Approximate values from a learned model for materials that may not exist:

| formula | theory | remark | n-type SBH [eV] |
|---|---|---|---|
| Pm-3m YZn(100) on Fm-3m NaCl(110), fit 2 | ML-r2SCAN+rVV10 with HSE06 band edges | this method failed a lab check | 1.15 |
| SiC₂N₄(100) with a Pt₂Si(101) overlayer | ML-r2SCAN+rVV10 with HSE06 band edges | this method failed a lab check | 3.67 |